Estimates, from a fitted model

Columns: ML-estimated elastic stiffness c_11 [GPa]; ML-estimated mean atomic volume [Å³]; ML-estimated thermal conductivity [W/(m K)]; ML-estimated elastic modulus [GPa]; ML-estimated bulk modulus [GPa]
Ba₄P₂O = 81, 31.1, 0.84, 56, 42
CaH₁.₂F₀.₈ (Fm-3m) = 118, 12.97, 6.4, 100, 60
Ag-Au compound Ag₀.₈₆Au₀.₁₄ = 137, 16.99, 309, 90, 110
lithium nickel chloride LiNiCl₃ = 51, 19.56, 1.88, 33, 26
Cs2TlBiBr6 = 34.2, 40.2, 0.277, 19, 17
BaNdMnRuO₆ = 246, 12.72, 2.48, 170, 140
BFeGa = 294, 10.48, 12.0, 220, 170
Ga-Ni-Pt compound GaNi₂.₇₆Pt₀.₂₄ = 227, 11.76, 18.6, 190, 180
yttrium erbium bromide Y₀.₅Er₀.₅Br₃ = 38.1, 34.8, 0.96, 23, 17
nickel thallium fluoride NiTlF₃ = 135, 13.78, 2.47, 100, 80
Cd-Ga compound Cd₀.₉₉Ga₀.₀₁ = 105, 21.6, 84, 59, 46
OSi₂ = 153, 16.45, 20.6, 110, 66
SrCl₀.₉₂I₀.₀₈F = 89, 20.2, 1.58, 63, 55
Cs₂Sn₀.₉₄Te₀.₀₆Cl₆ = 14.8, 31.1, 0.72, 13, 10
F₂ = 6.3, 15.15, 2.33, 9, 4.0
titanium hafnium boride Ti₀.₆Hf₀.₄B₁.₉₇ (P6/mmm) = 638, 9.08, 98, 569, 250
Br6Rb2S (Fm-3m) = 21.8, 31.6, 0.66, 20, 16
CaMgGe₂O₆ = 202, 11.73, 5.4, 150, 110
CsCl₀.₄₇Br₀.₅₃ = 34.3, 37.7, 0.75, 22, 17
Nb-Mo compound Nb₀.₂₂Mo₀.₇₈ = 420, 15.99, 118, 300, 240
HoSbO₄ = 292, 12.58, 5.3, 180, 170
CaAuIF₄ = 51, 18.51, 0.77, 37, 33
indium cobalt oxide In₂CoO₄ = 227, 12.37, 7.8, 160, 180
K₂AgICl₂ = 33.5, 30.8, 0.461, 24, 20
Ta-Co compound Ta₀.₉Co₀.₁ = 289, 17.44, 19.2, 210, 210
Rb₂SeBr₆ = 22.1, 32.4, 0.56, 20, 16
molybdenum carbide MoC (P-6m2) = 637, 10.24, 143, 567, 360
FeSF = 128, 14.69, 4.47, 90, 66
beryllium gallium antimonide Be₃GaSb₃ = 120, 20.7, 11.4, 110, 62
Fe-Mn compound Fe₀.₄₉Mn₀.₅₁ = 188, 11.99, 27.4, 210, 130
La-Zr-Os compound LaZr₁₂Os₄ = 162, 21.6, 4.76, 110, 120
LiYI4 (I41/a) = 30.1, 36.5, 0.66, 21, 16